Compound & Theory & Remark & Electron barrier from the first layer into the second [eV] \\
\hline
In0.5Ga0.5As0.9375Sb0.0625/Si0.75Ge0.25 on In0.25Ga0.75As(110) & ML-HSE06 + spin-orbit coupling & this method failed a lab check & 0.02 \\
Ge/Al0.125Ga0.875As0.6875Sb0.3125 on ZnTe(001) & ML-HSE06 + spin-orbit coupling & this method failed a lab check & 0.32 \\
junction between AlAsSb (Sb content 12.5%) and Al$_{0.625}$Ga$_{0.375}$As$_{0.25}$P$_{0.75}$, coherently strained to (001)-oriented GaAs & ML-HSE06 + spin-orbit coupling & this method failed a lab check & -0.11 \\
In0.3125Al0.6875P/In0.625Ga0.375P on GaAs(001) & ML-HSE06 + spin-orbit coupling & this method failed a lab check & 0.02 \\